CsCuWTe4 [I-4, no. 82]; ML-r2SCAN meta-GGA; maximum thickness-shear electromechanical coupling coefficient k² 1.0 %
PdSc4Ag4 [I4/mmm, no. 139]; ML-r2SCAN meta-GGA; plasma frequency along the direction where it is highest 3.91 eV